the YIn/In₂AsP (110) metal-semiconductor junction was studied in ML-r²SCAN, where its interfacial energy per unit area (γ_int) equals -0.92 J m⁻².